Values estimated by a neural network for known or invented materials.

Task: estimate the ML-DFT-r2SCAN result for vanadium pentoxide (Pbam).
Answer: ε(0) 26.9

Task: estimate the ML model of the study of adsorption in HSE06 (starting from r²SCAN's structures) result for the (010) surface plane of CuInZrSe3 (Cmcm).
Answer: DFT-HSE06 adsorption energy of atomic chlorine 0.26 eV

Task: estimate the ML-GW (G₀W₀@r²SCAN) result for hafnium nitride bromide (P4/nmm).
Answer: estimated VBM–CBM gap 4.02 eV

Q: What does ML-DFT-HSE06 give for an antimony-on-tin substitution (Sb_Sn) in Zn2SnSiP4 (I-4) (remark: further charges may be stable)?
A: The (+1/0) level relative to the valence band maximum is 1.51 eV.

Task: estimate the ML-DFT-r2SCAN result for In5As3P2Se3S3 (P-1) (at 300 kelvin).
Answer: lattice contribution to thermal conductivity in the isotopically pure limit 1.29 W m-1 K-1

Task: estimate the ML-r²SCAN with HSE06 band edges result for a hydrogen interstitial (H_i) in boron arsenide (F-43m) (remark: further charges may be stable).
Answer: (0/-1) level relative to the valence band maximum 1.03 eV

Q: What does an ML model of a dielectric-dependent hybrid + SOC give for the junction between SrZr0.5Sn0.5O3 and PbSnO3 grown on SrTiO3(001) (remark: this method failed a lab check)?
A: The conduction band offset E_c(PbSnO3) − E_c(SrZr0.5Sn0.5O3) is -2.58 eV.

Task: estimate the ML-r²SCAN+U result for MgP(CO3)2 (R-3) (remark: without LO-TO splitting).
Answer: ω_max(Γ) 1508 cm-1

Task: estimate the ML-DFT-r2SCAN result for amorphous In81Co15Zn4 oxide (remark: a learned potential made the glass).
Answer: ε(0) 16.0

Q: What does ML-r²SCAN+rVV10 give for YTaO4(−111) covered by Sn(100) (remark: this method failed a lab check)?
A: The interfacial cleavage energy is 0.44 J m⁻².

Task: estimate the ML-HSE06 + SOC result for the junction between Al0.5625Ga0.4375As0.6875Sb0.3125 and Zn0.9375Mg0.0625S0.3125Se0.6875 grown on InP(001) (remark: this method failed a lab check).
Answer: conduction band offset E_c(Zn0.9375Mg0.0625S0.3125Se0.6875) − E_c(Al0.5625Ga0.4375As0.6875Sb0.3125) -0.39 eV

Q: What does ML-r²SCAN+rVV10 give for C14H12Br2N2Pb (C2/c)?
A: The average electron effective mass is 3.6 m₀.

Q: What does ML-DFT-r2SCAN give for BaCuSb (P6_3/mmc) (remark: without LO-TO splitting)?
A: The ω_max(Γ) is 160 cm-1.

Q: What does ML-DFT-r2SCAN give for DyInSb2 (C222_1)?
A: The bulk resistivity at room temperature is 33.2 uOhm cm.

Task: estimate the ML-DFT-r2SCAN result for La2ScInS6 (P2_1/c) (at 300 kelvin).
Answer: lattice contribution to thermal conductivity in the isotopically pure limit 1.70 W m-1 K-1

Task: estimate the ML-DFT-r2SCAN result for a-(WO3)0.701(Bi2O3)0.299 (remark: a learned potential made the glass).
Answer: ε(0) 18.0

Q: What does ML-DFT-r2SCAN give for BaAu2SnGa (P6_3/mmc)?
A: The G is 22.3 GPa.

Task: estimate the ML-DFT-r2SCAN result for VTa7 (R-3m).
Answer: E_form 0.02 eV per atom

Task: estimate the ML-DFT-r2SCAN result for the (010) surface of Ba3CaRu2O9 (P21/c).
Answer: energy of adsorption of OOH (r²SCAN meta-GGA) 2.99 eV

Task: estimate the ML-DFT-PBEsol result for Ru6Au5Pt2Al2Si3 (C2/m).
Answer: bulk resistivity at room temperature 24.8 uOhm cm

Task: estimate the ML-r²SCAN+rVV10 result for amorphous Si69Zr31 oxide (remark: a learned potential made the glass).
Answer: density 3.07 g/cm³

Task: estimate the ML model of the study of a defect (r²SCAN, against HSE06's band edges) result for a hydrogen interstitial (H_i) in barium aluminum niobate (R-3m) (remark: further charges may be stable).
Answer: defect formation energy at mid-gap under the most favorable growth conditions 0.58 eV

Task: estimate the ML-r²SCAN+rVV10 result for a-Sb53Te5Se42 (remark: a learned potential made the glass).
Answer: density 5.55 g/cm³

Task: estimate the ML-DFT-r2SCAN result for Cr2FeGeN (P4/mmm).
Answer: estimated VBM–CBM gap 0.00 eV